Predictions of a model fitted to DFT (not first-principles results).

Calculations on Ba3InP3 in Cmce with ML-r2SCAN+rVV10 yield a m$_h$* of 1.01 m_0. With ML-r2SCAN, we obtain for Cs2GeHF7 in P21/m a m$_h$* of 19.0 m_0. With ML-r2SCAN+U, we obtain for triclinic Ga$_5$O$_{12}$F$_3$ in #1 a m$_h$* of 9.3 m_0. With ML-r2SCAN+rVV10, we obtain for monoclinic SeBrCl$_3$ in #9 a m$_h$* of 2.63 m_0. With ML-r2SCAN, we obtain for monoclinic La$_4$In$_2$O$_4$Te$_3$ in #9 a m$_h$* of 0.68 m_0. Calculations on BiSiAsO6 in P312 with ML-r2SCAN+rVV10, averaged at 300 K yield an avg. m$_h$* of 0.60 m_0. Calculations on orthorhombic Nd$_5$B$_3$O$_{12}$ in #24 with ML-r2SCAN yield a m$_h$* of 4.8 m_0. With ML-r2SCAN, we obtain for Sr3Y6SiTe2S12 in C2/c a m$_h$* of 1.28 m_0.